crystal & symmetry & system & method & remark & result \\
\hline
Y$_{15}$Ag$_8$Se$_{14}$S$_3$ & R-3m & neutral vacancy on the sulfur sublattice (VS), sulfur chemical potential at its upper limit & ML-r²SCAN+rVV10 & - & formation energy 4.52 eV \\
amorphous Ga87Fe13 oxynitride with 49% N & - & - & ML-r²SCAN+rVV10 & a learned potential made the glass & formation energy per atom -1.24 eV per atom \\
Zn$_3$BeO$_4$ & Pmn2$_1$ & beryllium self-interstitial (Be$_{i}$), growth conditions most conducive to defect formation & ML-r²SCAN with HSE06 band edges & further charges may be stable & defect formation energy E^f for a mid-gap Fermi level 1.17 eV \\
CaAu$_5$ in contact with diamond(111) & - & - & ML-r²SCAN with HSE06 band edges & this method failed a lab check & n-type Schottky barrier height 4.01 eV \\
NiSi$_2$(111)/ML MoS$_2$ & - & - & ML-r²SCAN+rVV10 & - & work per unit area to rigidly separate the interface 0.37 J/m² \\
Pr$_{0.7}$Ge$_{0.3}$O$_{1.65}$ on a GaN substrate & - & - & ML-r²SCAN with hybrid band edges & a learned potential made the glass; this method failed a lab check; 4f levels left out & ΔE$_c$ (Pr$_{0.7}$Ge$_{0.3}$O$_{1.65}$ relative to GaN) 1.59 eV \\
NaVSe$_2$ & Pmmm & - & ML-r2SCAN & - & shear elastic modulus 32.1 GPa \\
Ir(110)/ML GeS & - & - & ML-r²SCAN+rVV10 & - & work per unit area to rigidly separate the interface 4.23 J/m² \\
W$_{15}$Ru$_{48}$Ir & R3m & - & ML-r2SCAN & - & ħω_p 4.26 eV \\
GeSe & R3m & - & ML-r²SCAN+rVV10 & - & mean linear CTE at 300 K 12.3 10⁻⁶/K \\
Li6LaIn5Rh2 & R-3m & - & ML-r2SCAN & - & formation energy -0.43 eV per atom \\
Sr$_2$GaNbO$_6$ & P2$_1$/c & vacancy on the oxygen sublattice (VO) & ML-DD-RSH-CAM & further charges may be stable & E(+/0) - E$_{VBM}$ 4.33 eV \\
Ba4SrFeAs4O12 & C2/m & - & ML-r²SCAN+U and HSE06 & - & static dielectric constant ε$_0$ 13.4 \\
tetragonal TeO$_2$(110)/trigonal Ge$_2$Sb$_2$Te$_5$(0001) interface & - & - & ML-r²SCAN+rVV10 with HSE06 band edges & - & ΔE$_v$ (TeO$_2$ relative to Ge$_2$Sb$_2$Te$_5$) -1.51 eV \\
Ru$_4$Pt$_3$(100) & Pnma & - & ML-RPBE & - & ΔE_N (RPBE) -0.05 eV \\
crystalline VN–Al$_2$O$_3$ interface, with 4.5 interfacial O atoms per nm² & - & - & ML-r2SCAN & a learned potential made the glass; this method failed a lab check & effective work function (EWF) 5.59 eV \\
amorphous magnesium aluminum tantalum germanium oxide (Al/(Mg+Al+Ta+Ge) = 0.26, Ta/(Mg+Al+Ta+Ge) = 0.23, Ge/(Mg+Al+Ta+Ge) = 0.11) & - & - & ML-HSE06 & a learned potential made the glass & estimated E$_g$ including tail states 5.05 eV \\
Ca2ZnTe3 & Cc & Al on Zn's site, in the growth that favours it most & ML-r²SCAN+rVV10 with HSE06 band edges & further charges may be stable & defect formation energy E^f for a mid-gap Fermi level 0.20 eV \\
AgScO2 & P63/mmc & N on O's site & ML-HSE06 & further charges may be stable & E(0/-) - E$_{VBM}$ 1.13 eV \\
KC$_4$N$_5$ & P2$_1$/c & vacancy on the carbon sublattice (VC) & ML-HSE06 & further charges may be stable & E(0/-) - E$_{VBM}$ 4.22 eV \\
SiRu–HfO$_2$ interface & - & - & ML-r2SCAN & a learned potential made the glass & unrelaxed W$_{ad}$ 1.57 J/m² \\
ordered RuSb$_{1.5}$As$_{0.5}$ & Pm & - & ML-r²SCAN, quasi-harmonic to first order & - & r²SCAN orientation-averaged coefficient of linear thermal expansion at 300 K 7.3 10⁻⁶/K \\
amorphous zirconium lanthanum aluminum oxide (La/(Zr+La+Al) = 0.41, Al/(Zr+La+Al) = 0.09) & - & - & ML-r²SCAN+rVV10 & a learned potential made the glass & density 5.65 g/cm³ \\
C30H26N12S2 & P-1 & (102) surface & ML-r²SCAN+rVV10 & - & γ$_{surf}$ 0.14 J/m² \\
Hg3GeO4 & R3 & - & ML-HSE06 & - & estimated E$_{gap}$ 2.76 eV \\
Ti$_2$TaRe$_3$(20-25) & R-3m & - & ML-r2SCAN & - & workfunction 3.93 eV \\
Zn$_2$Mn(PO$_4$)$_2$ & C2/m & - & ML-HSE06 & - & electronic part of the relative permittivity (ε$_{el}$) 2.81 \\
Ba$_6$SnNb$_4$O$_{18}$ & R-3m & substitutional nickel on the tin site (NiSn) & ML-r²SCAN with HSE06 band edges & further charges may be stable & E(0/-) - E$_{VBM}$ 1.58 eV \\
NiAl(110)/ML PtSe$_2$ & - & - & ML-r²SCAN+rVV10 with HSE06 band edges & this method failed a lab check & n-type Schottky barrier height 1.02 eV \\
Ir$_{11}$Zn$_6$B$_6$ & Pmmm & - & ML-r2SCAN & - & formation energy -0.31 eV per atom \\
crystalline Ti3ZrN4 on amorphous HfO2 with 7 O/nm² between them & - & - & ML-r2SCAN & a learned potential made the glass & unrelaxed W$_{ad}$ 4.63 J/m² \\
amorphous Hf33Nb31Mo24P12 oxide & - & - & ML-r²SCAN+rVV10 & a learned potential made the glass & Young's modulus of elasticity 69 GPa \\